Surrogate-model predictions

At the estimated r²SCAN+rVV10 level, rhombohedral LaCuO3 (01-12) on a cubic CoGa (110) substrate shows a work of separation of 3.24 J/m². According to estimated r²SCAN+rVV10, Fm-3m CoO(100) on Pbam PbZrO3(001) has a work of separation of 2.15 J/m². At the estimated r²SCAN+rVV10 level, orthorhombic KNbO3 (100) on a rhombohedral La2GeI2 (0001) substrate shows a work of separation of 0.26 J/m². According to estimated r²SCAN+rVV10, cubic NdPt2 (110) on a hexagonal Pm (0001) substrate has a work of separation of 3.2 J/m². At the estimated r²SCAN+rVV10 level, cubic ThN (100) on an orthorhombic SrNbO3 (101) substrate shows a work of separation of 2.31 J/m². According to estimated r²SCAN+rVV10, cubic NiSi2 (110) on an orthorhombic ZrSi2 (021) substrate has a work of separation of 2.13 J/m². At the estimated r²SCAN+rVV10 level, Sc (0001) on top of Sr-terminated SrVO3 (001) (remark: this method has passed no lab check, and failed one on pairs that react) shows a work of separation of 1.98 J/m². At the estimated r²SCAN+rVV10 level, rhombohedral Ti8C5 (01-12) on an orthorhombic BiInO3 (110) substrate (remark: this method failed a lab check: work of separation) shows a work of separation of 2.42 J/m². According to estimated r²SCAN+rVV10, monoclinic Ni3Sn4 (001) on a cubic LaSn3 (111) substrate has a work of separation of 1.55 J/m². At the estimated r²SCAN+rVV10 level, cubic TiC (100) on a cubic Ta (100) substrate shows a work of separation of 3.95 J/m². At the estimated r²SCAN+rVV10 level, P21/c LaTaO4(100) on Pm-3m TlCl(110) shows a work of separation of 0.95 J/m². At the estimated r²SCAN+rVV10 level, cubic TbMg (111) on a cubic RuSi (110) substrate (remark: this method failed a lab check: work of separation) shows a work of separation of 3.25 J/m².